According to ML-HSE06, Sn₇Pt₃O₂₀ (P3, No. 143) has an estimated bandgap energy of 2.75 eV.
According to ML-HSE06, Ba₅TcAgW₃O₁₈ (P1̄, No. 2) has an estimated bandgap energy of 2.11 eV.
According to ML-HSE06, TiWBr₅Cl₂ (C2/m, No. 12) has an estimated bandgap energy of 1.51 eV.
According to ML-DD-r²SCANH with spin-orbit coupling, K₄HfSe₄ (P4₂/nmc, No. 137) has an estimated bandgap energy of 4.82 eV.
At the ML-HSE06 level, Cs₃BiO₃ (Cmcm, No. 63) shows an estimated bandgap energy of 3.64 eV.
At the ML-HSE06 level, FrK₂As (P3̄m1, No. 164) shows an estimated bandgap energy of 0.61 eV.
At the ML-HSE06 level, Sr₂RhBe (Amm2, No. 38) shows an estimated bandgap energy of 0.00 eV.
According to ML-HSE06, Ra₂ScTiO₅F (P4mm, No. 99) has an estimated bandgap energy of 4.02 eV.